Machine-learning estimates, not calculations

## Na(110) on top of antifluorite-type Na2O(110)
ML-r2SCAN+rVV10 results
remark: this method failed a lab check: a work of adhesion's change between two substrates
work of separation: 0.6 J/m^2

## Tb(10-11) [P6_3/mmc] on a Ta2C(0001) [P-3m1] substrate
ML-r2SCAN+rVV10 results
work of separation: 3.2 J/m^2